Predictions of a model fitted to DFT for real and hypothetical materials (not first-principles results):

With ML-r2SCAN meta-GGA, we obtain for Sc4Ag3Ga (P4/mmm) a bulk modulus K of 88 GPa.
Calculations on La$_{3}$Mg$_{8}$Zn$_{4}$NiOs$_{6}$ (I-43m, #217) with ML-r2SCAN meta-GGA yield a bulk modulus K of 99 GPa.
With ML-r2SCAN+rVV10, we obtain for GaAl$_{7}$As$_{8}$ (F-43m, #216) a bulk modulus K of 78 GPa.
Calculations on Mg$_{3}$Cu$_{8}$Si$_{4}$Ge$_{3}$ (P4/mbm, #127) with ML-r2SCAN meta-GGA yield a bulk modulus K of 106 GPa.